Task: estimate the ML-DFT-r2SCAN result for RhY2Zn2 [C2/c].
Answer: N(E_F) 0.68 per eV per atom

Task: estimate the ML-DFT-r2SCAN result for Ba6Si2TiV8 [P2/m].
Answer: N(E_F) 0.62 per eV per atom

Task: estimate the ML-DFT-r2SCAN result for FeIr3LaMn [C2/m].
Answer: N(E_F) 0.58 per eV per atom

Q: What does ML-DFT-r2SCAN give for Au4Cu2Te3 [C2/m]?
A: The N(E_F) is 0.24 per eV per atom.

Q: What does ML-DFT-r2SCAN give for Sc2MgPt4Al [R-3m]?
A: The N(E_F) is 0.43 per eV per atom.

Q: What does ML-DFT-r2SCAN give for Ga3La3Pt2 [P-62m]?
A: The N(E_F) is 0.66 per eV per atom.

Q: What does ML-DFT-r2SCAN give for AlGe2Mn2Sc [P4mm]?
A: The N(E_F) is 0.46 per eV per atom.

Q: What does ML-DFT-r2SCAN give for BaPd6WZn10 [Cmcm]?
A: The N(E_F) is 0.40 per eV per atom.

Task: estimate the ML-DFT-r2SCAN result for Co2Hf2Zn [P4/mbm].
Answer: N(E_F) 0.67 per eV per atom

Q: What does ML-DFT-r2SCAN give for Al9BaPd2 [P6/mmm]?
A: The N(E_F) is 0.31 per eV per atom.

Q: What does ML-DFT-r2SCAN give for CoFe4Zn [C2/m]?
A: The N(E_F) is 0.48 per eV per atom.

Q: What does ML-DFT-r2SCAN give for As5H4N2Y6 [C2/m]?
A: The N(E_F) is 0.15 per eV per atom.

Q: What does ML-DFT-r2SCAN give for Co4Fe2MnNb [I4/mmm]?
A: The N(E_F) is 0.48 per eV per atom.

Q: What does ML-DFT-r2SCAN give for Cr3Mo5 [Im-3m]?
A: The N(E_F) is 0.46 per eV per atom.

Task: estimate the ML-DFT-r2SCAN result for Sc3PdSi2 [Pnma].
Answer: N(E_F) 0.52 per eV per atom

Q: What does ML-DFT-r2SCAN give for Ca5Mg4Zr [P4/mmm]?
A: The N(E_F) is 0.8 per eV per atom.

Task: estimate the ML-DFT-r2SCAN result for Ag9Al2Sn [P4/mmm].
Answer: N(E_F) 0.29 per eV per atom

Task: estimate the ML-DFT-r2SCAN result for Ag2In3Ga [C2/c].
Answer: N(E_F) 0.35 per eV per atom

Q: What does ML-DFT-r2SCAN give for Co3Mo8V [Immm]?
A: The N(E_F) is 0.61 per eV per atom.

Task: estimate the ML-DFT-r2SCAN result for Ag3Pd10Pt9Si2 [P3221].
Answer: N(E_F) 0.9 per eV per atom

Task: estimate the ML-DFT-r2SCAN result for Nb2Al3Ir3 [Pm].
Answer: N(E_F) 0.34 per eV per atom

Q: What does ML-DFT-r2SCAN give for OsZr2 [P4/mmm]?
A: The N(E_F) is 0.7 per eV per atom.

Task: estimate the ML-DFT-r2SCAN result for GeIn2Pd8 [Immm].
Answer: N(E_F) 0.33 per eV per atom

Task: estimate the ML-DFT-r2SCAN result for Ag2BaLa2Pd2Y [R-3m].
Answer: N(E_F) 0.8 per eV per atom